Q: What does ML-r2SCAN+rVV10 give for BaTiTe (space group P-6m2)?
A: The stiffness matrix element C13 is 25 GPa.

Task: estimate the ML-r2SCAN meta-GGA result for Ba4Ta2TeO12 (space group R3m).
Answer: stiffness matrix element C13 62 GPa

Task: estimate the ML-r2SCAN meta-GGA result for orthorhombic Y₃RuPd (space group Cmcm).
Answer: stiffness matrix element C13 56 GPa

Task: estimate the ML-r2SCAN meta-GGA result for orthorhombic CaSr₂PtNb₆ (space group Cmmm).
Answer: stiffness matrix element C13 40 GPa

Task: estimate the ML-r2SCAN meta-GGA result for Co11Ni2Rh3 (space group P2/m).
Answer: stiffness matrix element C13 139 GPa

Task: estimate the ML-r2SCAN+U result for triclinic ZrScFeBi₂O₈ (space group P1̄).
Answer: stiffness matrix element C13 89 GPa

Task: estimate the ML-r2SCAN+rVV10 result for Ca2AuSb2 (space group C2/m).
Answer: stiffness matrix element C13 31 GPa

Task: estimate the ML-r2SCAN meta-GGA result for orthorhombic TiCo₂B₄ (space group Immm).
Answer: stiffness matrix element C13 135 GPa

Q: What does ML-r2SCAN+rVV10 and r2SCAN give for triclinic Cu₂InSnTe₂S₂ (space group P1̄)?
A: The stiffness matrix element C13 is 33 GPa.

Q: What does ML-r2SCAN+rVV10 give for orthorhombic N₆H₁₀O (space group P2₁2₁2₁)?
A: The stiffness matrix element C13 is 12 GPa.

Q: What does ML-r2SCAN meta-GGA give for V10H6N (space group P-31m)?
A: The stiffness matrix element C13 is 139 GPa.

Q: What does ML-r2SCAN meta-GGA give for trigonal Sr₃Ag₂Zn₂As₄ (space group P3̄m1)?
A: The stiffness matrix element C13 is 28 GPa.

Q: What does ML-r2SCAN meta-GGA give for trigonal MgAu₂Al₂ (space group P3̄m1)?
A: The stiffness matrix element C13 is 63 GPa.

Q: What does ML-r2SCAN meta-GGA give for monoclinic CaLa₂TiP₄ (space group P2/m)?
A: The stiffness matrix element C13 is 55 GPa.

Q: What does ML-r2SCAN meta-GGA give for rhombohedral Ba₂Ca₂MgZn₆In₃ (space group R3m)?
A: The stiffness matrix element C13 is 24 GPa.

Task: estimate the ML-r2SCAN meta-GGA result for hexagonal Sc₃MgO (space group P6₃/m).
Answer: stiffness matrix element C13 40 GPa

Task: estimate the ML-r2SCAN meta-GGA result for triclinic HAlW₂O₈ (space group P1̄).
Answer: stiffness matrix element C13 67 GPa

Task: estimate the ML-r2SCAN meta-GGA result for CaC2O2N2 (space group R-3c).
Answer: stiffness matrix element C13 33 GPa

Task: estimate the ML-r2SCAN meta-GGA result for monoclinic La₂Ti₂Al₆Pd₂Au₇ (space group Cm).
Answer: stiffness matrix element C13 88 GPa

Q: What does ML-r2SCAN meta-GGA give for orthorhombic Hf₃Al₃ZnAu₄ (space group Pmma)?
A: The stiffness matrix element C13 is 107 GPa.

Q: What does ML-r2SCAN meta-GGA give for monoclinic Co₂₀Pd₃Pt (space group C2/m)?
A: The stiffness matrix element C13 is 142 GPa.

Task: estimate the ML-r2SCAN meta-GGA result for α-HfF₄.
Answer: stiffness matrix element C13 80 GPa

Task: estimate the ML-r2SCAN meta-GGA result for tetragonal BaIn₆ (space group P4/nbm).
Answer: stiffness matrix element C13 25 GPa

Q: What does ML-r2SCAN meta-GGA give for orthorhombic BaIr₂Ge₂ (space group Fddd)?
A: The stiffness matrix element C13 is 86 GPa.